Values estimated by a neural network (not first-principles results)

When Pt2PdAl (#69) is calculated with ML-PBEsol + SOC, the electrical resistivity at 300 K is 21.5 μΩ cm. When BaMn2Ge2 (#139) is calculated with ML-DFT (PBEsol), the electrical resistivity at 300 K is 108 μΩ cm. When LaZnGeO (#129) is calculated with ML-r2SCAN meta-GGA, the electrical resistivity at 300 K is 46 μΩ cm. When Al4GaTe (#160) is calculated with ML-r2SCAN meta-GGA, the electrical resistivity at 300 K is 13.3 μΩ cm. We ran ML-r2SCAN meta-GGA on Ca5TaSi2Ge7 (#63) and found that its electrical resistivity at 300 K is 70 μΩ cm. We ran ML-r2SCAN meta-GGA on TaSb2Sn (#40) and found that its electrical resistivity at 300 K is 77 μΩ cm. When Zr3TlO (#63) is calculated with ML-DFT (PBEsol), the electrical resistivity at 300 K is 52 μΩ cm. We ran ML-r2SCAN meta-GGA on Tb2PtSc6Si4 (#123) and found that its electrical resistivity at 300 K is 98 μΩ cm. When AuCr4Se8 (P4mm) is calculated with ML-PBEsol + SOC, the electrical resistivity at 300 K is 116 μΩ cm. When Nb3V5Ni2 (#115) is calculated with ML-PBEsol + SOC, the electrical resistivity at 300 K is 102 μΩ cm. When HfSi5N6 (#12) is calculated with ML-r2SCAN meta-GGA, the electrical resistivity at 300 K is 25.8 μΩ cm. When Sr3Pt2Au2Ge4 (Immm) is calculated with ML-DFT (PBEsol), the electrical resistivity at 300 K is 42.6 μΩ cm. We ran ML-r2SCAN meta-GGA on Be7VCdP3 (#194) and found that its electrical resistivity at 300 K is 34.0 μΩ cm. When GdV2O4 (#141) is calculated with ML-DFT (PBEsol), the electrical resistivity at 300 K is 91 μΩ cm. When Zr5Cr (P4/mmm) is calculated with ML-r2SCAN meta-GGA, the electrical resistivity at 300 K is 71 μΩ cm. When AlPdH3 (#221) is calculated with ML-PBEsol + SOC, the electrical resistivity at 300 K is 11.3 μΩ cm. When SrBa2Ti2 (#139) is calculated with ML-r2SCAN meta-GGA, the electrical resistivity at 300 K is 101 μΩ cm. We ran ML-DFT (PBEsol) on ZnCuPt2 (#63) and found that its electrical resistivity at 300 K is 5.5 μΩ cm. We ran ML-r2SCAN meta-GGA on Li4Cu (#87) and found that its electrical resistivity at 300 K is 11.1 μΩ cm. When CuTiRuO6 (Cmmm) is calculated with ML-DFT (PBEsol), the electrical resistivity at 300 K is 88 μΩ cm. When SrScPd (#129) is calculated with ML-DFT (PBEsol), the electrical resistivity at 300 K is 52 μΩ cm. When Th2Se (P63/mmc) is calculated with ML-PBEsol + SOC, the electrical resistivity at 300 K is 55 μΩ cm. We ran ML-r2SCAN meta-GGA on Y6NbZn23W3 (#194) and found that its electrical resistivity at 300 K is 80 μΩ cm. When Cu4MnS4 (I-42m) is calculated with ML-r2SCAN meta-GGA, the electrical resistivity at 300 K is 51 μΩ cm. We ran ML-r2SCAN meta-GGA on Al3TiSb5 (#193) and found that its electrical resistivity at 300 K is 49 μΩ cm. When SrPt2AuB (#99) is calculated with ML-r2SCAN meta-GGA, the electrical resistivity at 300 K is 8.8 μΩ cm. When ZrTi2N3 (#151) is calculated with ML-PBEsol + SOC, the electrical resistivity at 300 K is 24.3 μΩ cm. When Hf14Sc11N25 (#51) is calculated with ML-PBEsol + SOC, the electrical resistivity at 300 K is 17.8 μΩ cm. When Co9Sb4Te17S (#59) is calculated with ML-r2SCAN meta-GGA, the electrical resistivity at 300 K is 102 μΩ cm. When Ag5Au4Zn2 (P-1) is calculated with ML-r2SCAN meta-GGA, the electrical resistivity at 300 K is 6.5 μΩ cm. We ran ML-DFT (PBEsol) on Zr3Ni4Sn3 (#119) and found that its electrical resistivity at 300 K is 81 μΩ cm. We ran ML-r2SCAN meta-GGA on Zr4CuTe (#124) and found that its electrical resistivity at 300 K is 81 μΩ cm.